Machine-learning estimates, not calculations

crystal; symmetry; system; method; result
4H-silicon carbide; P63mc; interstitial carbon next to substitutional calcium on the carbon site; ML-estimated HSE06; association energy (energy cost of separating the pair) for Fermi level at the conduction band minimum 0.47 eV
diamond cubic silicon; -; manganese interstitial defect next to a substitutional bromine impurity; ML-HSE06; association energy (energy cost of separating the pair) for Br_Si[+1] + Mn_i[+1] → (Br_Si–Mn_i)[+2] 0.71 eV